Estimated by a model fitted to DFT

4H-silicon carbide, palladium–titanium complex (Pd_C–Ti_Si) | surrogate hybrid DFT (HSE06) | association energy (energy released on pairing) for neutral defects 0.92 eV
HfO2 (Pca21), K on Hf's site next to S on O's site | ML-predicted hybrid DFT (HSE06) | association energy (energy released on pairing) for K_Hf[3−] + S_O[2+] ⇌ (K_Hf-S_O)[1−] 2.34 eV